Estimated by a model fitted to DFT

| Compound | Functional | Remark | Work of interfacial separation [J/m2] |
|---|---|---|---|
| Cd(0001) on AlP(110) | ML-predicted r²SCAN+rVV10 | this method failed a lab check: work of separation | 0.65 |
| Li(110) on Pt₂B(0001) | ML-predicted r²SCAN+rVV10 | - | 2.85 |
| FeAl₆(100) on CoSn₂(101) | ML-predicted r²SCAN+rVV10 | - | 1.83 |
| Si₂N₂O(110) on MgB₉N(0001) | ML-predicted r²SCAN+rVV10 | - | 2.29 |
| In(001) on HfS₂(0001) | ML-predicted r²SCAN+rVV10 | this method failed a lab check: work of separation | 0.45 |
| Cd(0001) on VB₂(10-11) | ML-predicted r²SCAN+rVV10 | - | 1.48 |
| YP(100) on Ta₂Si(101) | ML-predicted r²SCAN+rVV10 | - | 2.31 |
| Pnma Ni2Si(101) on Cmcm ZrSi2(021) | ML-predicted r²SCAN+rVV10 | - | 3.4 |
| Mo(110) on ZrCoBi(110) | ML-predicted r²SCAN+rVV10 | this method failed a lab check: work of separation | 3.93 |
| P-3m1 Sc2C(01-11) on P213 RuSi(100) | ML-predicted r²SCAN+rVV10 | this method failed a lab check: work of separation | 3.46 |
| cubic HfO₂(111) on hexagonal GaN(10-10) | ML-predicted r²SCAN+rVV10 | - | 1.75 |
| NbC(100) on TiTc(110) | ML-predicted r²SCAN+rVV10 | - | 3.85 |